Machine-learning estimates, not calculations

polar orthorhombic HfO2 (Pca21), complex of Zr at a site normally held by Hf and S occupying one O site at nearest-neighbour separation by surrogate HSE06 (remark: shallow levels aren't counted) -> +2/0 charge-state transition energy above the VBM 1.99 eV